formula	symmetry	case	functional	remark	result
BaGaAlTe₄	#125	-	ML-r2SCAN and r2SCAN+rVV10	-	static permittivity 10.1
B-type pentoxide-structured Ta₂O₅ (100) with a Ta (110) overlayer	-	-	ML-r2SCAN+rVV10 with HSE06 band edges	-	electron barrier 0.91 eV
Pt₃In/GaAs (110) interface	-	-	ML-DFT (r2SCAN)	-	interface energy 0.29 J/m²
amorphous Te37Ti36P27 oxide	-	-	ML-DFT (r2SCAN)	a learned potential made the glass	static dielectric constant 17.5
K2Ta2P7H18N8F2	P1	-	ML-r2SCAN+rVV10	-	hole mass 9.9 m_e
fcc Th	-	(110) slab	ML-DFT (r2SCAN)	-	work function 3.15 eV
B₆O₁₁	#116	-	ML-r2SCAN+U, with HSE06's ε∞	-	static permittivity 5.01
InBi₃O₆	#11	-	ML-r2SCAN and r2SCAN+rVV10	-	electronic permittivity 5.88
amorphous Si₀.₁₅₂B₀.₈₄₈:H (67 at.% H, density 3.052 g/cm³)	-	-	ML-r2SCAN+rVV10	a learned potential made the glass	Young's modulus 443 GPa
Fe4Co5	I4/mmm	(116) surface	ML-DFT (r2SCAN)	-	surface energy 2.80 J/m2
YNi2Ge	R-3m	(0001) surface	an ML model of the study of adsorption in HSE06+D4 (starting from r2SCAN's structures)	-	adsorption energy of O by HSE06+D4 -2.85 eV
NbTiIr₂	#47	-	ML-DFT (r2SCAN)	-	plasma frequency 5.83 eV
K₆Ba₂Sb₂TeSe₉	#2	(101) slab	ML-RPBE	-	adsorption energy of OH by RPBE 0.46 eV
NbMoGeMg₃	#99	(102) slab	ML-DFT (r2SCAN)	-	surface energy 1.35 J/m2
amorphous Al/Zr-doped TiO₂ (12 cation % Al and 3 cation % Zr)	-	-	ML-r2SCAN+rVV10	a learned potential made the glass	formation energy -3.30 eV/atom
amorphous indium-germanium-tellurium (17 at.% In, 32 at.% Ge and 51 at.% Te)	-	-	ML-r2SCAN+rVV10	a learned potential made the glass	formation energy -0.07 eV/atom